Machine-learning estimates, not calculations

Ta<sub>2</sub>N(11-2-1)/SrMg<sub>2</sub>Bi<sub>2</sub>(0001)
functional: ML-predicted r2SCAN+rVV10
remark: this method failed a lab check: work of separation
W<sub>sep</sub>: 1.53 J/m^2

HfRu(110)/Ag<sub>5</sub>SbS<sub>4</sub>(010)
functional: ML-predicted r2SCAN+rVV10
remark: this method failed a lab check: work of separation
W<sub>sep</sub>: 2.7 J/m^2

PtTe(0001)/Pt<sub>2</sub>Ge<sub>3</sub>(001)
functional: ML-predicted r2SCAN+rVV10
W<sub>sep</sub>: 0.93 J/m^2

P4/mmm FePd(001) on I-42d CuBS2(110)
functional: ML-predicted r2SCAN+rVV10
remark: this method failed a lab check: work of separation
W<sub>sep</sub>: 2.25 J/m^2

F-43m AlAs(111)A on R-3m Ba2PCl(0001)
functional: ML-predicted r2SCAN+rVV10
W<sub>sep</sub>: 0.47 J/m^2

La<sub>3</sub>TaO<sub>7</sub>(110)/CuGaSe<sub>2</sub>(101)
functional: ML-predicted r2SCAN+rVV10
W<sub>sep</sub>: 1.14 J/m^2

SrPd<sub>2</sub>(111)/CaZn<sub>2</sub>As<sub>2</sub>(0001)
functional: ML-predicted r2SCAN+rVV10
remark: this method failed a lab check: work of separation
W<sub>sep</sub>: 1.48 J/m^2

In(001)/Pt<sub>2</sub>Si(112)
functional: ML-predicted r2SCAN+rVV10
W<sub>sep</sub>: 2.4 J/m^2